Surrogate-model predictions

| formula | theory | work of separation per unit area [J/m^2] |
|---|---|---|
| Pm-3m BaSnO3(100) on Immm RbO(001) | ML-estimated r²SCAN+rVV10 | 0.7 |
| SrHg(100)/cubic TaN(100) | ML-estimated r²SCAN+rVV10 | 1.2 |